A fitted model's guesses for materials that may not exist (not first-principles results).

compound & space group & case & theory & remark & result \\
\hline
72.4Ga$_{2}$O$_{3}$·27.6HfO$_{2}$ glass & - & - & ML-DFT (r2SCAN) & a learned potential made the glass & dielectric constant κ (static) 12.5 \\
Cs4BeAl3Ti3O12(AsO4) & P-1 & - & ML-DFT (r2SCAN) & - & bulk modulus 39.9 GPa \\
Cu$_{6}$TaNbSe$_{8}$ & #216 & H interstitial defect (H$_{\mathrm{i}}$) & ML-r2SCAN with HSE06 band edges & further charges may be stable & ε(0/-1) − E$_{v}$ 1.46 eV \\
Lu$_{15}$ScO$_{24}$ & #5 & - & ML-r2SCAN+U and HSE06 & - & high-frequency dielectric constant 3.65 \\